Surrogate-model predictions

| Crystal | Method | Remark | Interfacial work of separation [J/m^2] |
|---|---|---|---|
| Al(001) on top of CuAl2-structured W2B(101) | ML-r²SCAN+rVV10 | this method has passed no lab check, and failed one on pairs that react | 4.23 |
| orthorhombic IrGe(001) on an orthorhombic LiC(011) substrate | ML-r²SCAN+rVV10 | this method failed a lab check: work of separation | 1.16 |
| R-3m GeSb2Te4(0001) on I4/mmm Tb2O2Te(101) | ML-r²SCAN+rVV10 | - | 0.42 |
| F-43m AlSb(110) on I-42d ZnSiAs2(110) | ML-r²SCAN+rVV10 | - | 0.88 |
| orthorhombic CaNb2O4(010) on a rock-salt NiO(100) substrate | ML-r²SCAN+rVV10 | - | 0.76 |
| F-43m GaP(110) on Cmc21 SrBi2Ta2O9(100) | ML-r²SCAN+rVV10 | - | 0.95 |
| orthorhombic MoGe2(101) on a cubic YZn(100) substrate | ML-r²SCAN+rVV10 | - | 3.44 |
| Nb(110) on top of lithiophosphate-structured Li3PO4(010) | ML-r²SCAN+rVV10 | this method failed a lab check: a work of adhesion's change between two substrates | 0.74 |
| hexagonal TaB2(10-11) on a rhombohedral RbLaS2(10-14) substrate | ML-r²SCAN+rVV10 | this method failed a lab check: work of separation | 0.97 |
| cubic TlBr(100) on an orthorhombic Cs2S3(010) substrate | ML-r²SCAN+rVV10 | - | 0.47 |
| I4/mcm Nb5Si3(110) on F-43m ScNiSb(110) | ML-r²SCAN+rVV10 | this method failed a lab check: work of separation | 2.76 |
| hexagonal Cd(0001) on a tetragonal NbP(001) substrate | ML-r²SCAN+rVV10 | - | 2.58 |